All values below are estimates from a machine-learned model of what the named method would give, not calculations or measurements. Some random noise has been added.

The entry for Te occupying one O site next to the O vacancy in α-Al2O3 records the ML-estimated HSE06 pair dissociation energy (energy needed to split the neutral pair into isolated neutral defects) as about 1.9 eV.
The ML-estimated r2SCAN number for the solute segregation energy (energy with the dopant at its preferred interface site less that with it in the semiconductor) of the Hf/Ge(110) interface with substitutional Be on the Ge site (remark: an idealized interface) is -1.3 eV.
According to ML-estimated r2SCAN, the interfacial segregation energy for PtSn on Si(111) with the Sn_Si substitutional defect at the interface (remark: an idealized interface) equals -0.1 eV.
The entry for one Co atom in an interstitial position bound to the ZnV cluster in Ge records the ML-estimated HSE06 interstitial detachment energy (cost of moving the added interstitial far from the cluster, all species neutral) as 2.9 eV.
For B occupying one Si site directly beside Sc on a host lattice site in silicon, the neutral-pair binding energy expected from ML-estimated HSE06 is about 1.2 eV.
The ML-estimated HSE06 binding energy (cost of moving the two defects far apart, all species neutral) for a single H interstitial in the first coordination shell of substitutional Ba on the Si site in SiO2 is 6.89 eV.
ML-estimated r2SCAN relaxed work of adhesion for the La(001)-on-La2O3(0001) (A-type sesquioxide structure) interface carrying 4.5 Mg atoms per square nanometre (remark: not checked against measurements): about 1.0 J/m².
Note on substitutional Au on the Al site directly beside the Pt-on-Al substitution in α-Al2O3: binding energy (drop in energy from two distant neutral defects to one neutral pair) with ML-estimated HSE06 is 1.4 eV.
For substitutional Mg where PtSi meets SiGe(110) (remark: an idealized interface), we find the ML-estimated r2SCAN dopant segregation energy (best interface site relative to the semiconductor interior, negative if the interface is preferred) to be -2.42 eV.
In the case of a layer of TiN(001) on a substrate of TaN-ended ε-Fe2N-type Ta2N(-12-11) with 0.42 ML of C sandwiched between them (remark: not checked against measurements), the relaxed work of separation from ML-estimated r2SCAN is 0.1 J/m2.
The ML-estimated HSE06 functional places the pair dissociation energy (energy needed to split the neutral pair into isolated neutral defects) for a complex of Ba on the Zn sublattice and an interstitial Li atom at nearest-neighbour separation in zinc-blende ZnS at 0.8 eV.
The table lists the ML-estimated r2SCAN+rVV10 relaxed film-substrate work of separation for a film of Cd(0001) on B-ended ScB2(11-21) (aluminium diboride structure) with H at an areal density of 13.1 nm^-2 at the interface (remark: this method has passed no lab check, and failed one on pairs that react) as 0.52 J/m².
The ML-estimated HSE06 binding energy of the added interstitial for a single Ta interstitial bound to a vacancy whose nearest neighbours include one Mg in Ge (Fd-3m) (remark: all defects neutral) is 2.68 eV.
As for a defect pair in germanium with substitutional Ba on the Ge site next to substitutional vanadium, the binding energy (separated minus paired, all defects neutral) with ML-estimated HSE06 comes out at 2.2 eV.
In ML-estimated r2SCAN, the interface segregation energy (referenced to the dopant inside the semiconductor, negative if the best interface site attracts it) associated with the Mg_Si substitutional defect at the Si(001) face beneath a layer of Sc2Pt (remark: an idealized interface) is -3.28 eV.
For the Na interstitial at the buried interface of Pd-covered Si(111) (remark: an idealized interface), we find the ML-estimated r2SCAN segregation energy (best interface site versus semiconductor bulk, negative values favour pile-up) to be about -1.3 eV.
ML-estimated r2SCAN+rVV10 puts the impurity-modified work of separation for Au(111) on fluorite-type NiSi2(110) with 12.2 atoms/nm² of Al between them (remark: this method has passed no lab check, and failed one on pairs that react) at 2.55 J/m².
